Surrogate-model predictions

molybdenum(110)/Ti-terminated titanium silicon carbide (0001) (312 MAX type) / estimated r2SCAN+rVV10 (remark: this method has passed no lab check, and failed one on pairs that react) / ideal work of separation (W_sep) 4.9 J/m²